Task: estimate the ML-r²SCAN+rVV10 result for aluminum tantalate (space group Cmmm, No. 65).
Answer: formation energy -3.22 eV per atom

Task: estimate the ML-r2SCAN result for NaCa₂F₈ (space group C2/m, No. 12).
Answer: shear modulus 22.3 GPa

Q: What does ML-r²SCAN+U+rVV10 give for the Lu₂BiO₂ (011̄1) surface (space group P3̄m1, No. 164)?
A: The surface energy is 0.93 J/m².

Task: estimate the ML-r²SCAN+rVV10 result for the germanium monoxide (0001) surface (space group P6₃/mmc, No. 194) (from the bulk band edges).
Answer: ionization energy 5.02 eV

Task: estimate the ML-r2SCAN result for ZrCoSi₅ (space group P4/mmm, No. 123).
Answer: phonon-limited resistivity at 300 K 20.1 μΩ cm

Q: What does ML-r²SCAN+rVV10 give for a-Hf₀.₆₈Si₀.₁₇La₀.₁₅O₁.₉₂₅ (remark: a learned potential made the glass)?
A: The formation energy is -3.62 eV/atom.

Q: What does ML-r²SCAN+rVV10 give for Nb₂CuSe₄ in bilayer form (remark: this method failed a lab check)?
A: The work of separation is 0.402 J/m².

Q: What does ML-r²SCAN+rVV10 give for amorphous Hf75La18Ta7 oxide (remark: a learned potential made the glass)?
A: The formation energy is -3.71 eV/atom.

Q: What does ML-r2SCAN give for Zr₆AlSn (space group P6̄m2, No. 187)?
A: The plasma frequency is 2.60 eV.

Q: What does ML-r²SCAN+rVV10 give for a-Ga₀.₀₃Ge₀.₀₆Sb₀.₀₇Te₀.₈₄ (remark: a learned potential made the glass)?
A: The formation energy is 0.06 eV/atom.

Task: estimate the ML-r2SCAN result for ZrV2N (space group C2/m).
Answer: plasma frequency 3.01 eV

Q: What does ML-r2SCAN give for K2PdP2O7 (space group C2/c) (remark: without LO-TO splitting)?
A: The highest zone-center phonon is 1206 cm⁻¹.